Surrogate-model predictions

Al(100)/Cr3C2(100) stack | ML-r2SCAN+rVV10 | work of separation: 3.86 J m-2
RbTmO2(10-14)/BaPdS2(110) stack | ML-r2SCAN+rVV10 | work of separation: 0.57 J m-2
TiH2(112)/CsH(110) stack | ML-r2SCAN+rVV10 (remark: this method failed a lab check: work of separation) | work of separation: 1.02 J m-2
Pd2B(010)/TaSi2(10-11) stack | ML-r2SCAN+rVV10 | work of separation: 2.96 J m-2
interface between Al(111) and ZrSi2(001) (C49 structure) | ML-r2SCAN+rVV10 (remark: this method has passed no lab check, and failed one on pairs that react) | work of separation: 2.15 J m-2
LaSe(100)/NiSb(10-11) stack | ML-r2SCAN+rVV10 | work of separation: 1.87 J m-2
LaMg(100)/Cd(10-11) stack | ML-r2SCAN+rVV10 | work of separation: 1.98 J m-2
VN(100)/CaAg(111) stack | ML-r2SCAN+rVV10 | work of separation: 1.45 J m-2
WSi2(001)/NiAl(110) stack | ML-r2SCAN+rVV10 | work of separation: 3.04 J m-2
Fm-3m HoTe(100) on Pnma SrNbO3(010) | ML-r2SCAN+rVV10 | work of separation: 1.59 J m-2
Mo5Si3(101)/ZrB2(0001) stack | ML-r2SCAN+rVV10 | work of separation: 4.65 J m-2
TiSi2(001) [Cmcm]/Ta2O5(111) stack | ML-r2SCAN+rVV10 (remark: this method failed a lab check: work of separation) | work of separation: 1.21 J m-2
hexagonal GaN(10-10)/CuGaO2(11-20) stack | ML-r2SCAN+rVV10 | work of separation: 1.25 J m-2
RbLaO2(10-14)/SrMoO4(001) stack | ML-r2SCAN+rVV10 | work of separation: 0.69 J m-2
YB4(110)/FePd(001) stack | ML-r2SCAN+rVV10 | work of separation: 4.48 J m-2
RuAl(110) on Mo-ended Mo3Si(110) (A15 structure) | ML-r2SCAN+rVV10 (remark: this method has passed no lab check, and failed one on pairs that react) | work of separation: 4.39 J m-2